The numbers that follow are not calculations or measurements: all are machine-learned estimates of what the specified method would give. Some random noise has been added.

For the first-neighbour pair formed by a vacancy left by a missing Ge atom and Hf on the Ge sublattice in SiGe (F-43m) (remark: all defects neutral), the defect-defect binding energy expected from ML-predicted HSE06 is 2.9 eV.
Next is a cluster of one Ge and two Zn substituted next to a vacancy in Si (remark: all defects neutral), where ML-predicted HSE06 puts the total cluster binding energy at about 4.32 eV.
Property: pairing energy (isolated neutral defects minus neutral pair, positive if bound); system: the Li interstitial adjacent to Sc occupying one Si site in SiGe, ordered as zinc blende (the real alloy is random); ML-predicted HSE06 value: 1.4 eV.
Estimated pair binding strength (energy by which the neutral pair lies below its separate neutral constituents) for a pair of adjacent defects in SiGe (F-43m) comprising one Pt atom in place of a host Si atom and Bi substituting for Si (ML-predicted HSE06): about 1.5 eV.
Method: ML-predicted HSE06; property: pair binding strength (energy by which the neutral pair lies below its separate neutral constituents); structure: a defect pair in SiGe, ordered as zinc blende (the real alloy is random) with Ru at a site normally held by Si next to one As atom in place of a host Si atom; value: 1.30 eV.
The ML-predicted HSE06 number for the binding energy (drop in energy from two distant neutral defects to one neutral pair) of a complex of a vacancy and Be at a site normally held by Ge at nearest-neighbour separation in Ge is about 0.8 eV.
The short answer is that the ML-predicted HSE06 pairing energy (isolated neutral defects minus neutral pair, positive if bound) for one Pt atom in an interstitial position as a nearest neighbour of an extra Pt atom between lattice sites in Si is about 1.1 eV.
For reference, the ML-predicted HSE06 pairwise binding energy for the nearest-neighbour configuration of one S atom in place of a host Ge atom and Al occupying one Si site in SiGe (remark: all defects neutral) is 2.1 eV.
The ML-predicted HSE06 prediction for the pair binding strength (energy by which the neutral pair lies below its separate neutral constituents) of a substitutional Cu atom in the first coordination shell of a substitutional Fe atom in germanium is 0.3 eV.
Checked the ML-predicted HSE06 pairing energy (isolated neutral defects minus neutral pair, positive if bound) for the Na-on-Si substitution immediately neighbouring N at a site normally held by Ge in SiGe, ordered as zinc blende (the real alloy is random) and got 3.4 eV.
In this work, the pairwise binding energy for a substitutional Co atom and the Hf interstitial in adjacent positions in the Ge (Fd-3m) lattice (remark: all defects neutral) at the ML-predicted HSE06 level is about 2.42 eV.
For interstitial Cu bound to a vacancy with two In on neighbouring lattice sites in Si, the trap binding energy (last interstitial only, all species neutral, positive if trapped) at the ML-predicted HSE06 level of theory is about 2.6 eV.
The ML-predicted HSE06 prediction for the defect binding energy (pair and separate parts all uncharged, positive means bound) of one Al atom in an interstitial position and substitutional H on the Ge site side by side in SiGe is 4.8 eV.
